Crystal  Space group  System  Method  Remark  Result
a-Hf<sub>0.82</sub>P<sub>0.18</sub>O<sub>1.179</sub>N<sub>0.607</sub>  -  -  ML-r²SCAN  a learned potential made the glass  static dielectric constant 19
Cs<sub>3</sub>Rb<sub>5</sub>H<sub>8</sub>  R-3m  -  ML-HSE06  -  predicted band gap 3.4 eV
In<sub>2</sub>Sc<sub>2</sub>N<sub>3</sub>  P-3m1  -  ML-r²SCAN  -  energy of formation -1.2 eV per atom
Y4CrSb2Se  P2/m  -  ML-r2SCAN+rVV10  -  bulk modulus 67 GPa
MnRe<sub>3</sub>C  P4/nmm  -  ML-r²SCAN  -  energy of formation 0.0 eV per atom
amorphous Ni<sub>68</sub>La<sub>23</sub>Cu<sub>9</sub> alloy  -  -  ML-r²SCAN  a learned potential made the glass  formation energy -0.1 eV/atom
ThSeO(110) surface  F-43m  -  ML-r2SCAN+rVV10  -  surface energy 1.2 J/m²
I-42d CuPN2(100) on P-4m2 AlGaAs2(100) [zincblende (110)]  -  -  ML-r2SCAN+rVV10 with HSE06 band edges  -  valence offset (film less substrate) -0.5 eV
Na3CaCr2O8H  C2/m  -  ML-r2SCAN+U  -  mean electron mass 11 electron masses
Ga<sub>14</sub>Pa<sub>3</sub>Si<sub>7</sub>Sb<sub>4</sub>P<sub>7</sub>  C2  -  ML-r²SCAN  -  energy of formation -0.3 eV per atom
Ga9Al7O24  P1  -  ML-PBE0  -  energy of formation -2.5 eV per atom
Pb2SnSe3  Immm  neutral Sn vacancy, Sn-rich  ML-r²SCAN  -  defect formation energy 0.6 eV